Crystal & Theory & Remark & Result \\
\hline
amorphous Ta69Ti31 oxide & ML-r2SCAN & a learned potential made the glass & estimated E_g including tail states 3.21 eV \\
glassy GaTeSeS (atomic ratio Ga:Te:Se:S = 9:40:45:6) & ML-HSE06 & a learned potential made the glass & estimated electronic gap not counting tail states 1.45 eV \\
glassy Mg23.2Si15.6Ti3.4O51.5N6.4 & ML-HSE06 & a learned potential made the glass & estimated E_g including tail states 4.10 eV \\
glassy Si11.6Ta11.3Al10.3O66.8 & ML-HSE06 & a learned potential made the glass & estimated E_g including tail states 4.91 eV \\
glassy Si26.8Y7.6Ti3.4O42.9N19.3 & ML-r2SCAN & a learned potential made the glass & estimated E_g including tail states 2.39 eV \\
amorphous Ga53S41Te6 & ML-HSE06 & a learned potential made the glass & estimated electronic gap not counting tail states 2.50 eV \\
glassy GaGeTeS (atomic ratio Ga:Ge:Te:S = 6:9:47:38) & ML-r²SCAN+D3 & a learned potential made the glass & estimated electronic gap not counting tail states 1.12 eV \\
glassy Ti25.7Y11O54.5N8.9 & ML-HSE06 & a learned potential made the glass & estimated E_g including tail states 3.44 eV \\
a-Ga5As47S48 (at.%) & ML-HSE06 & a learned potential made the glass & estimated electronic gap not counting tail states 2.23 eV \\
glassy GeAsTeS (atomic ratio Ge:As:Te:S = 27:25:24:24) & ML-HSE06 & a learned potential made the glass & estimated electronic gap not counting tail states 1.66 eV \\
glassy Si22.4La13.1O64.5 & ML-HSE06 & a learned potential made the glass & estimated E_g including tail states 5.80 eV \\
amorphous Si68Sc23Mg9 oxide & ML-HSE06 & a learned potential made the glass & estimated E_g including tail states 5.64 eV \\
amorphous Y–Si–Al–O (23.9 at.% Y, 10.6 at.% Si, 3.4 at.% Al and 62.1 at.% O) & ML-r2SCAN & a learned potential made the glass & estimated E_g including tail states 4.44 eV \\
amorphous Al51Sb49 oxide & ML-r2SCAN & a learned potential made the glass & estimated E_g including tail states 2.87 eV \\
glassy GaSbTeS (atomic ratio Ga:Sb:Te:S = 13:31:24:32) & ML-r²SCAN+D3 & a learned potential made the glass & estimated electronic gap not counting tail states 1.35 eV \\
glassy Al20.6Mg16Si5.5O57.9 & ML-HSE06 & a learned potential made the glass & estimated E_g including tail states 4.99 eV \\
amorphous Ga17S83 & ML-HSE06 & a learned potential made the glass & estimated electronic gap not counting tail states 2.38 eV \\
glassy Si27Sr6.4Ti2.1O64.5 & ML-HSE06 & a learned potential made the glass & estimated E_g including tail states 4.74 eV \\
amorphous As10Si3S87 & ML-HSE06 & a learned potential made the glass & estimated electronic gap not counting tail states 3.13 eV \\
glassy Y20.1Si13Al8.8O36.1N22.1 & ML-r2SCAN & a learned potential made the glass & estimated E_g including tail states 3.24 eV \\
amorphous Si47Y29Mg19Ta5 oxynitride with 30% N & ML-HSE06 & a learned potential made the glass & estimated E_g including tail states 4.26 eV \\
glassy SiAsSeS (atomic ratio Si:As:Se:S = 29:32:3:36) & ML-r²SCAN+D3 & a learned potential made the glass & estimated electronic gap not counting tail states 2.07 eV \\
amorphous Mg–Si–Ta–O (16.7 at.% Mg, 16 at.% Si, 5.3 at.% Ta and 62 at.% O) & ML-r2SCAN & a learned potential made the glass & estimated E_g including tail states 4.14 eV \\
glassy Si18.4Ta11.4Sc1.9O68.3 & ML-HSE06 & a learned potential made the glass & estimated E_g including tail states 5.12 eV \\
glassy Ta16.2Ge14.4O69.4 & ML-HSE06 & a learned potential made the glass & estimated E_g including tail states 4.82 eV \\
glassy Si29.57Ta2.66Mg1O66.78 & ML-HSE06 & a learned potential made the glass & estimated E_g including tail states 5.46 eV \\
amorphous Ga58Al33Y9 oxide & ML-r2SCAN & a learned potential made the glass & estimated E_g including tail states 3.51 eV \\
glassy GaGeTeSe (atomic ratio Ga:Ge:Te:Se = 11:45:23:21) & ML-HSE06 & a learned potential made the glass & estimated electronic gap not counting tail states 1.53 eV \\
glassy AsSbTeSe (atomic ratio As:Sb:Te:Se = 32:30:34:4) & ML-r²SCAN+D3 & a learned potential made the glass & estimated electronic gap not counting tail states 1.02 eV \\
amorphous La38Al36Si22Ti4 oxide & ML-HSE06 & a learned potential made the glass & estimated E_g including tail states 5.23 eV \\
glassy Al26.2La16.8O42.2N14.8 & ML-r2SCAN & a learned potential made the glass & estimated E_g including tail states 2.90 eV \\
glassy GeSbSeS (atomic ratio Ge:Sb:Se:S = 10:15:59:16) & ML-r²SCAN+D3 & a learned potential made the glass & estimated electronic gap not counting tail states 1.50 eV \\